Calculated results with some random noise added

Q: What does approximate HSE06 give for a nearest-neighbor Al_{Si}–B_{C} pair in 4H-silicon carbide (P6₃mc, #186)?
A: The transition level above valence band (+4/0) is -0.57 eV.

Q: What does approximate HSE06 give for a nearest-neighbor N_{O}–Hᵢ pair in β-gallium oxide (C2/m, #12)?
A: The binding energy (positive if they attract) (N_O(+2) + H_i(+1) → N_O–H_i(+3)) is -0.99 eV.

Task: estimate the approximate HSE06 result for a nearest-neighbor Ta_{Hf}–Y_{Zr} pair in HZO (Pc, #7) (an ordered alloy).
Answer: transition level above valence band (0/-1) 5.02 eV

Task: estimate the approximate HSE06 result for a nearest-neighbor C_{N}–Fᵢ pair in gallium nitride (remark: C_N–F_i can rearrange into a lower defect; F_i can rearrange into a lower defect).
Answer: binding energy (positive if they attract) (C_N(-1) + F_i(-1) → C_N–F_i(-2)) -0.18 eV

Task: estimate the approximate HSE06 result for a nearest-neighbor N_{O}–Si_{Al} pair in theta-alumina.
Answer: binding energy (positive if they attract) (N_O(+1) + Si_Al(+1) → N_O–Si_Al(+2)) -0.48 eV

Q: What does approximate HSE06 give for a nearest-neighbor Zn_{Si}–Siᵢ pair in silicon (remark: Zn_Si–Si_i(+2) has rearranged away from the named sites)?
A: The binding energy (positive if they attract) (Fermi level at the valence band's top) is 3.41 eV.

Task: estimate the approximate HSE06 result for a nearest-neighbor V_{O}–Hᵢ pair in α-quartz silica.
Answer: binding energy (positive if they attract) (between neutral defects) 1.02 eV

Task: estimate the approximate HSE06 result for a nearest-neighbor V_{O}–V_{O} pair in ferroelectric orthorhombic hafnium oxide.
Answer: transition level above valence band (+2/+1) 3.55 eV

Task: estimate the approximate r2SCAN result for Zn interstitial migration in ordered zinc-blende SiGe (charge state +2).
Answer: migration barrier (in all three dimensions) 0.2 eV

Q: What does approximate HSE06 give for a nearest-neighbor Mg_{C}–Si_{C} pair in cubic diamond (carbon)?
A: The binding energy (positive if they attract) (Mg_C(0) + Si_C(0) → Mg_C–Si_C(0)) is 2.09 eV.

Q: What does approximate HSE06 give for a nearest-neighbor C_{B}–C_{B} pair in boron nitride (F-43m, #216) (remark: some electrons of C_B–C_B(-4) may be the host's own; C_B–C_B(-4) may not be converged)?
A: The binding energy (positive if they attract) (C_B(-1) + C_B(-1) + 2 e⁻ → C_B–C_B(-4)) is 1.22 eV.

Task: estimate the approximate r2SCAN result for Zr interstitial migration in cuprite cuprous oxide (charge state +2) (remark: r2SCAN's barrier changed by -0.39 eV from the smaller supercell to the larger, so it may not be converged in the cell's size; In r2SCAN another form that isn't compact lies up to 0.2 eV below the one that the barrier counts from; The lowest form's or the saddle's largest moves, in the smaller cell and then in HSE06, add up to over 0.8 Å, so HSE06's value is less sure; At the highest saddle the closed shell isn't the lowest electronic state).
Answer: migration barrier (in all three dimensions) 0.51 eV

Task: estimate the approximate HSE06 result for a nearest-neighbor Ca_{Zr}–Ga_{Zr} pair in monoclinic zirconia (P2₁/c, #14) (remark: the host may rearrange around Ca_Zr–Ga_Zr(-1); the host may rearrange around Ca_Zr(0)).
Answer: binding energy (positive if they attract) (Ca_Zr(0) + Ga_Zr(-1) → Ca_Zr–Ga_Zr(-1)) 1.07 eV

Q: What does approximate HSE06 give for a nearest-neighbor Ca_{Al}–Zn_{Al} pair in aluminum nitride?
A: The binding energy (positive if they attract) (between neutral defects) is 0.61 eV.

Task: estimate the approximate r2SCAN result for Mo interstitial migration in rutile tin dioxide (charge state +3, unpaired electrons: 3) (remark: At the lowest form or the saddle a carrier is only weakly bound, and spreads over much of the supercell; If the spin changes on the way, to 1 unpaired electrons, the barrier in r2SCAN could be as low as 1.38 eV; If the spin changes on the way, to 1 unpaired electrons, the barrier in HSE06 could be as low as 1.51 eV).
Answer: migration barrier (along [1 0 0]) 1.61 eV

Task: estimate the approximate HSE06 result for a nearest-neighbor Ga_{Mg}–V_{Mg} pair in magnesium oxide.
Answer: binding energy (positive if they attract) (Ga_Mg(+1) + v_Mg(-1) → Ga_Mg–v_Mg(0)) 0.67 eV

Task: estimate the approximate HSE06 result for a nearest-neighbor V_{Ge}–Fᵢ pair in germanium.
Answer: binding energy (positive if they attract) (v_Ge(-2) + F_i(-1) → v_Ge–F_i(-3)) 1.28 eV

Q: What does approximate HSE06 give for Si on As's site next to a vacancy of Ga in zinc-blende GaAs (F-43m) (remark: Si_As–v_Ga(0) can rearrange into a lower defect; Si_As–v_Ga can rearrange into a lower defect; v_Ga can rearrange into a lower defect)?
A: The binding energy (positive if they attract) (between neutral defects) is 1.44 eV.

Task: estimate the approximate HSE06 result for a nearest-neighbor O_{N}–Hᵢ pair in β-silicon nitride (remark: the host may rearrange around O_N–H_i(-4); some electrons of O_N–H_i(-4) may be the host's own; O_N–H_i(-4) may not be converged; the host may rearrange around O_N(-3); some electrons of O_N(-3) may be the host's own).
Answer: binding energy (positive if they attract) (O_N(-3) + H_i(-1) → O_N–H_i(-4)) -0.3 eV